Machine-learning estimates, not calculations

Ge, arsenic–zinc defect pair (As$_{Ge}$–Zn$_{Ge}$) by estimated DFT-HSE06 => binding energy (positive if they attract) (Fermi level at mid-gap) 0.87 eV
monoclinic Ga$_2$O$_3$, calcium–magnesium defect pair (Ca$_{Ga}$–Mg$_{Ga}$) by ML-DFT-HSE06 => binding energy (positive if they attract) (Ca_Ga(-1) + Mg_Ga(-1) → Ca_Ga–Mg_Ga(-2)) -0.47 eV
AlN, beryllium–tin defect pair (Be$_{Al}$–Sn$_{Al}$) by ML-DFT-HSE06 => binding energy (positive if they attract) (Be_Al(0) + Sn_Al(+1) → Be_Al–Sn_Al(+1)) 0.14 eV
Si, gallium–phosphorus defect pair (Ga$_{Si}$–P$_{Si}$) by ML-predicted DFT-HSE06 => binding energy (positive if they attract) (Ga_Si(-1) + P_Si(+1) → Ga_Si–P_Si(0)) 0.78 eV
diamond (C), germanium–strontium defect pair (Ge$_{C}$–Sr$_{C}$) by estimated DFT-HSE06 => binding energy (positive if they attract) (between neutral defects) 2.11 eV
α-quartz GeO$_2$ (P3$_1$21, no. 152), carbon–chlorine defect pair (C$_{i}$–Cl$_{i}$) by surrogate DFT-HSE06 => binding energy (positive if they attract) (C_i(0) + Cl_i(0) → C_i–Cl_i(0)) 2.01 eV
monoclinic HfO2 (P21/c), B on Hf's site next to Ti on Hf's site by surrogate DFT-HSE06 => binding energy (positive if they attract) (between neutral defects) 0.32 eV
ZnSe, titanium–hydrogen defect pair (Ti$_{Zn}$–H$_{i}$) by ML-DFT-HSE06 => binding energy (positive if they attract) (Ti_Zn(+1) + H_i(+1) → Ti_Zn–H_i(+2)) -0.24 eV
hexagonal BN, sodium–silicon defect pair (Na$_{B}$–Si$_{B}$) by ML-estimated DFT-HSE06 => binding energy (positive if they attract) (Na_B(-2) + Si_B(0) → Na_B–Si_B(-2)) 0.85 eV
zincblende SiGe (F$\bar{4}$3m, no. 216), carbon–lutetium defect pair (C$_{Si}$–Lu$_{Ge}$), chemically ordered alloy by surrogate DFT-HSE06 => binding energy (positive if they attract) (C_Si(0) + Lu_Ge(-1) → C_Si–Lu_Ge(-1)) 0.8 eV
monoclinic ZrO$_2$ (P2$_1$/c, no. 14), calcium–rhenium defect pair (Ca$_{Zr}$–Re$_{Zr}$) by surrogate DFT-HSE06 => binding energy (positive if they attract) (Ca_Zr(-2) + Re_Zr(-1) → Ca_Zr–Re_Zr(-3)) -0.18 eV
MgO, chlorine–vacancy defect pair (Cl$_{O}$–V$_{O}$) by ML-DFT-HSE06 => binding energy (positive if they attract) (Fermi level at the valence band's top) -0.51 eV
InP, lanthanum–niobium defect pair (La$_{In}$–Nb$_{In}$) by ML-DFT-HSE06 => binding energy (positive if they attract) (La_In(0) + Nb_In(+2) → La_In–Nb_In(+2)) 0.1 eV
rutile TiO2 (P42/mnm), Al on Ti's site next to Hf on Ti's site by ML-predicted DFT-HSE06 => binding energy (positive if they attract) (Al_Ti(-1) + Hf_Ti(0) → Al_Ti–Hf_Ti(-1)) -0.05 eV
3C-SiC (F$\bar{4}$3m, no. 216), germanium–tellurium defect pair (Ge$_{Si}$–Te$_{Si}$) by ML-predicted DFT-HSE06 => binding energy (positive if they attract) (Ge_Si(0) + Te_Si(+2) → Ge_Si–Te_Si(+2)) -0.08 eV
GaN, silver–fluorine defect pair (Ag$_{Ga}$–F$_{i}$) by ML-estimated DFT-HSE06 => binding energy (positive if they attract) (between neutral defects) 1.07 eV